Estimates for ideal, clean interfaces

compound; functional; remark; interfacial work of separation [J/m^2]
tetragonal CuAl2 (110)/cubic HfIr3 (111); surrogate r2SCAN+rVV10; -; 4.75
orthorhombic YGe (010)/orthorhombic NiSi (011); surrogate r2SCAN+rVV10; -; 2.41
cubic LuPd (110)/hexagonal Yb3Si5 (10-11); surrogate r2SCAN+rVV10; -; 2.35
orthorhombic CaAg (010)/cubic LaH2 (111); surrogate r2SCAN+rVV10; -; 0.79
orthorhombic ScGe2 (021)/cubic CoGa (110); surrogate r2SCAN+rVV10; -; 2.49
tetragonal CuGaSe2 (110)/cubic ScAuSn (110); surrogate r2SCAN+rVV10; -; 1.28
hexagonal CoSn (10-10)/orthorhombic AlInN2 (010) [wurtzite (10-10)]; surrogate r2SCAN+rVV10; this method failed a lab check: work of separation; 2
triclinic In4Sn3O12 (100)/cubic Ar (110); surrogate r2SCAN+rVV10; -; 0.17
cubic Cu (110)/tetragonal Sr3Ti2O7 (001); surrogate r2SCAN+rVV10; this method failed a lab check: work of separation; 1
Pm-3m Pd3Sn(100) on R-3m PtCoO2(0001); surrogate r2SCAN+rVV10; -; 4.63
tetragonal NbRu (110)/tetragonal Ba2PbO4 (001); surrogate r2SCAN+rVV10; this method failed a lab check: work of separation; 3.3
monoclinic Y2SiO5 (10-1)/cubic BaS (100); surrogate r2SCAN+rVV10; -; 1.17
tugarinovite-structured WO2 (111) covered by CuZn (110); surrogate r2SCAN+rVV10; this method has passed no lab check, and failed one on pairs that react; 1.49
tetragonal TaO2 (101)/hexagonal Cd (0001); surrogate r2SCAN+rVV10; -; 0.79
cubic LaPt2 (110)/cubic AgSbF6 (110); surrogate r2SCAN+rVV10; this method failed a lab check: work of separation; 4.04
cubic KF (100)/cubic C (110); surrogate r2SCAN+rVV10; -; 0.31